Learned estimates of DFT results for materials that may not exist (not first-principles results)

Compound & Theory & Estimated band gap of the first layer [eV] \\
\hline
GaP$_{1-x}$Sb$_{x}$ (x = 0.8125)–Hg$_{0.625}$Cd$_{0.375}$S$_{0.875}$Te$_{0.125}$ heterointerface, strained to GaSb (001) & ML-HSE06 + spin-orbit coupling & 0.476 \\